Rough figures, taken from calculations and perturbed at random.

Applied to the Sb_Si defect coordinated to 1 Co and 4 Si at site 2 in plane 2 of Si/a-Co0.50Si0.50 junction sample 1, approximate HSE06+SOC gives the electron barrier height shift as -0.3 eV.
Our approximate DFT-r2SCAN estimate of the metastable (3+/2+) level relative to the valence band maximum for a substitutional C impurity at the O site in beta-gallium oxide (C2/m) is 1.0 eV.
The Eb for B_Si^- + P_Si^+ -> (B_Si–P_Si)^0 (> 0 is attractive) obtained with approximate DFT-HSE06 for the complex formed by a substitutional B impurity at the Si site and a substitutional P impurity at the Si site in zircon-type hafnium silicate is about 0.34 eV.
The approximate PBE0 data give the Eb for La_Ca^0 + Na_Ca^- -> (La_Ca–Na_Ca)^- (> 0 is attractive) for the complex formed by a substitutional La impurity at the Ca site and a substitutional Na impurity at the Ca site in fluorite calcium fluoride as about 0.30 eV.
Approximate DFT-r2SCAN Em (3D) for N diffusing interstitially in zinc blende aluminum arsenide (neutral, unpaired electrons: 1): about 1.96 eV.
Estimated (−/2−) level's depth below the conduction band minimum for the complex formed by a substitutional Mg impurity at the Ga site and a missing Ga atom in monoclinic gallium oxide (remark: Mg_Ga–v_Ga(-1) has rearranged away from the named sites; Mg_Ga–v_Ga can rearrange into a lower defect) (approximate DFT-HSE06): about 2.54 eV.
If approximate r²SCAN+rVV10 is used for HfMo2(100) [Fd-3m] grown on ZrSi2(010) [Cmcm], the resulting ideal work of separation is about 4.91 J m-2.
Modelling the complex formed by a substitutional Al impurity at the Zr site and a substitutional Y impurity at the Hf site in HfZrO4 (HZO) (Pc, long-range-ordered alloy) with approximate DFT-HSE06, one finds that the metastable acceptor ionization energy (0/−) is about 1.8 eV.
The approximate HSE06+SOC number for the Ec(InAs0.6875Sb0.3125) - Ec(GaSb) of GaSb/InAs0.6875Sb0.3125 on InAs(001) (remark: a layer has next to no gap) is about -1.0 eV.
Evaluating the Eb for neutral defects (> 0 is attractive) for the complex formed by a substitutional Zn impurity at the Al site and a substitutional Zn impurity at the Al site in alpha-alumina with approximate DFT-HSE06 gives about 0.27 eV.
The approximate r²SCAN+rVV10 with HSE06 band edges prediction for the Ev(ZrSiO4) - Ev(Ca3PN) of the ZrSiO4(110) [I4_1/amd]/Ca3PN(100) [Pm-3m] heterointerface is -5.7 eV.
Modelling substitutional Sn on the Si site at the GaP/Si(001) interface (1.69·10¹⁴ at./cm²) with approximate DFT-r2SCAN, one finds that the change in the band offsets of GaP relative to Si is about 0.04 eV.
For arsenic incorporated in the film on the silicon site surrounded by 4 titanium and 1 silicon atoms (site 1) in sample 1 of silicon contacted with amorphous Ti0.50Si0.50, the segregation energy relative to the bulk at the approximate r²SCAN (Ansatz, on VASP's structure, k points: 4) level of theory is -1.00 eV.
Estimated (2+/+) level relative to the valence band maximum for C on O's site next to Ga on Zr's site in monoclinic ZrO2 (P21/c) (approximate DFT-HSE06): about 3.47 eV.
In this work, the Ev(Bi2GeTe4) - Ev(Cu3PSe4) for the Bi2GeTe4(0001) [R-3m]/Cu3PSe4(010) [Pmn2_1] heterointerface at the approximate r²SCAN+rVV10 with HSE06 band edges level is 0.08 eV.
